Ca1 Ge2 S3 Sr6 (No. 12) by ML-r²SCAN -> atomization energy per atom with SOC 3.96 eV atom⁻¹
ordered Hf$_{0.5}$Zr$_{0.5}$Al$_{0.5}$In$_{0.5}$Se$_3$ (No. 122) by ML-r2SCAN+rVV10 -> atomization energy per atom with SOC 4.58 eV atom⁻¹
LaPdPtSi2 (P-3m1) by ML-r²SCAN -> atomization energy per atom with SOC 5.53 eV atom⁻¹
Au5 Hf1 Rh1 (No. 123) by ML-r²SCAN -> atomization energy per atom with SOC 4.41 eV atom⁻¹
Ga1 Nb1 Pd1 Ru1 (No. 47) by ML-r²SCAN -> atomization energy per atom with SOC 5.23 eV atom⁻¹
Bi4 O11 Ta2 (No. 2) by ML-r²SCAN -> atomization energy per atom with SOC 5.14 eV atom⁻¹
Mg5 Pb1 Rh1 (No. 123) by ML-r²SCAN -> atomization energy per atom with SOC 2.48 eV atom⁻¹
Ta1 Zn8 Zr3 (No. 160) by ML-r²SCAN -> atomization energy per atom with SOC 3.32 eV atom⁻¹